Q: What does ML-r²SCAN give for Sc3YCu2O8 (Ibam, No. 72)?
A: The predicted direct band gap deformation potential ∂Eg,dir/∂ln V is 0.43 eV.